ML estimates for real and hypothetical materials (not first-principles results).

At the ML-DFT-r2SCAN level, trigonal Ga2Sn2Pt2S2O15 (P-3, No. 147) shows a static dielectric constant ε0 of 11.1.
At the ML-r2SCAN and HSE06 level, monoclinic KNaSrTaO4F (P21/c, No. 14) shows a static dielectric constant ε0 of 10.3.
According to ML-r2SCAN and r2SCAN+rVV10, tetragonal Na2CuNbS4 (sodium copper niobium sulfide) (P-42m, No. 111) has a static dielectric constant ε0 of 4.87.
According to ML-r2SCAN+U and HSE06, rhombohedral KFe3(SO4)2(OH)6 (R-3m, No. 166) has a static dielectric constant ε0 of 8.6.
At the ML-r2SCANh level, triclinic Sr2IrNbO6 (strontium iridium niobium oxide) (P-1, No. 2) shows a static dielectric constant ε0 of 21.2.
At the ML-DFT-r2SCAN level, monoclinic Mg3SeS2 (Cc, No. 9) shows a static dielectric constant ε0 of 6.43.
At the ML-DFT-r2SCAN level, monoclinic GdMo3SClO13 (P21/c, No. 14) shows a static dielectric constant ε0 of 10.6.
At the ML-r2SCAN and r2SCAN+rVV10 level, rhombohedral Ba3FeB12H12Cl3 (R-3, No. 148) shows a static dielectric constant ε0 of 7.5.
According to ML-r2SCAN and r2SCAN+rVV10, orthorhombic Ac2Bi3Te2Br5O3 (Pmmn, No. 59) has a static dielectric constant ε0 of 34.6.
At the ML-DFT-r2SCAN level, Ba4NaSi3B3N10 (Im-3m) shows a static dielectric constant ε0 of 12.7.
At the ML-r2SCAN and r2SCAN+rVV10 level, Ag8AlRh7S16 (C2/m) shows a static dielectric constant ε0 of 12.8.
At the ML-r2SCANh level, rhombohedral Na4MgNp3N8 (sodium magnesium neptunium nitride) (R-3m, No. 166) shows a static dielectric constant ε0 of 19.2.
According to ML-DFT-r2SCAN, orthorhombic potassium tetracyanoplatinate(II) (K2Pt(CN)4) (Imma, No. 74) has a static dielectric constant ε0 of 4.89.
At the ML-DFT-r2SCAN level, orthorhombic Pr2(SO3)3 (Pnma, No. 62) shows a static dielectric constant ε0 of 10.2.
According to ML-r2SCANh, monoclinic BaZnB2O5 (C2/c, No. 15) has a static dielectric constant ε0 of 7.7.
At the ML-r2SCAN and r2SCAN+rVV10 level, monoclinic phosphoryl fluoride (POF3) (P21/c, No. 14) shows a static dielectric constant ε0 of 3.62.